Estimates from a network trained on simulations for real and hypothetical materials.

When amorphous SiScTiOxNy (Si:Sc:Ti = 67:23:10, O:N = 81:19) is calculated with an ML model of a learned potential, the ρ is 2.8 g/cm^3.

We ran ML-r2SCAN+rVV10 on RbSmO2(0001) on a PtS(112) substrate (remark: this method failed a lab check) and found that its work of separation (WoS) is 0.5 J m-2.